All results below come from a machine-learned surrogate that estimates what the named method would give; none is a calculation or measurement. Some random noise has been added.

For substitutional As on the Si site at the interface that Si(100) forms with Ta₀.₆Si₀.₄O₂.₃ (remark: an idealized interface; a learned potential made the glass), the dopant segregation energy (positive if the dopant prefers the semiconductor interior to every interface site) at the estimated r²SCAN level of theory is -0.5 eV.
The estimated HSE result for the binding energy (positive if they attract) (between neutral defects) of Au on Ga's site next to Co on In's site in CuAu-I ordered InGaAs2 (P-4m2, an ordered alloy) is 0.0 eV.
The segregation energy per atom (most stable interface position minus a position inside the semiconductor) obtained with estimated r²SCAN for an interface between MoN and Si(100) containing one Au atom in an interstitial position (remark: an idealized interface) is -1.0 eV.
In this work, the work of separation after relaxation for a layer of Pt(111) on a substrate of monoclinic tungsten trioxide-type WO₃(001) with 0.20 ML of H sandwiched between them (remark: this method failed a lab check: a work of adhesion's change between two substrates) at the estimated r²SCAN+rVV10 level is 0.5 J/m2.
Evaluating the binding energy (positive if they attract) (between neutral defects) for B on Ga's site next to interstitial Ta in zinc-blende GaAs (F-43m) with estimated HSE gives 0.9 eV.
Turning to Al(111) on Si₃N₄(101̄0) (β-silicon nitride type) with B impurities at 7.9e14 cm⁻² where the two meet (remark: not checked against measurements), the estimated r²SCAN relaxed work of separation amounts to 2.04 J/m2.
Note that the estimated r²SCAN+rVV10 impurity-modified work of separation for C-terminated ζ-Fe2N-type W₂C(110) coated with Ru(0001), with Cl at an areal density of 6.7 nm^-2 at the boundary (remark: this method has passed no lab check, and failed one on pairs that react) is about 0.84 J/m2.
